Properties predicted by machine learning for known or invented materials

According to ML-RPBE, a (001)-oriented surface of tetragonal CrNb4C4 (space group I4/m, #87) has an adsorption energy of H by RPBE of -0.48 eV.
According to ML-RPBE, a (010)-oriented surface of orthorhombic SrCu4Si2 (space group Cmmm, #65) has an adsorption energy of C by RPBE of 3.46 eV.
According to ML-RPBE, a (101)-oriented surface of tetragonal CsPd2Se2 (space group I4/mmm, #139) has an adsorption energy of N by RPBE of 1.85 eV.
According to ML-DFT (r2SCAN), the (20-1) surface of Nb2VPd4 (space group C2/m) has an adsorption energy of F by r2SCAN of -1.87 eV.
At the ML model of the study of adsorption in HSE06+D4 (starting from r2SCAN's structures) level, a (11-20)-oriented surface of rhombohedral ZnInAsS (space group R3m, #160) shows an adsorption energy of H by HSE06+D4 of 0.45 eV.
According to ML-RPBE, a (130)-oriented surface of orthorhombic Y3SbTe2 (space group Immm, #71) has an adsorption energy of N by RPBE of 0.24 eV.
According to an ML model of the study of adsorption in HSE06 (starting from r2SCAN's structures), a (131)-oriented surface of orthorhombic GeIr5 (space group Cmmm, #65) has an adsorption energy of OH by HSE06 of 0.39 eV.
At the ML-RPBE level, a (01-13)-oriented surface of trigonal Ba8Co7O24 (space group P3m1, #156) shows an adsorption energy of H by RPBE of -1.91 eV.